Estimated by a model fitted to DFT

Formula & Space group & System & Method & Remark & Result \\
\hline
o-HfO2 & Pca2_1, no. 29 & pair made of a native O interstitial and a P-for-Hf substitution & ML-predicted HSE06 & shallow levels aren't counted & (-1/-3) level relative to the valence band maximum 4.5 eV \\
h-BN & - & pair made of a Ni interstitial and a P-for-N substitution & estimated HSE06 & shallow levels aren't counted & (0/-1) level relative to the valence band maximum 4.87 eV \\
zinc-blende SiC & - & pair made of a P-for-Si substitution and a Cl-for-C substitution & ML-estimated HSE06 & shallow levels aren't counted & (+3/+2) level relative to the valence band maximum 0.47 eV \\
monoclinic ZrO2 & - & pair made of a Co interstitial and a Sc-for-Zr substitution & ML-estimated HSE06 & shallow levels aren't counted & (-1/-2) level relative to the valence band maximum 5.01 eV \\
alpha-Al2O3 & R-3c, no. 167 & pair made of a vanadium interstitial and a Ge-for-Al substitution & ML-estimated HSE06 & shallow levels aren't counted & (+3/+2) level relative to the valence band maximum 3.5 eV \\
low quartz (SiO2) & - & pair made of a Be interstitial and a Zr-for-Si substitution & ML-HSE06 & shallow levels aren't counted & (0/-1) level relative to the valence band maximum 7.52 eV \\
HfZrO4 & Pc, no. 7 & pair made of a La-for-Zr substitution and a C-for-Zr substitution, ordered alloy & surrogate HSE06 & shallow levels aren't counted & (+1/0) level relative to the valence band maximum 0.89 eV \\